Within ML-r²SCAN with HSE06 band edges, a WN contact to GaN(10-10) (remark: this method failed a lab check) is found to have an n-SBH of 0.70 eV. Within ML-r²SCAN with HSE06 band edges, a Co contact to ZnO(0001) (remark: this method failed a lab check) is found to have an n-SBH of 0.52 eV. Within ML-r²SCAN with HSE06 band edges, IrSi on diamond(110) (remark: this method failed a lab check) is found to have an n-SBH of 4.54 eV. Ni3B on 6H-SiC(0001) was studied in ML-r²SCAN with HSE06 band edges (remark: this method failed a lab check), where its n-SBH equals 1.16 eV.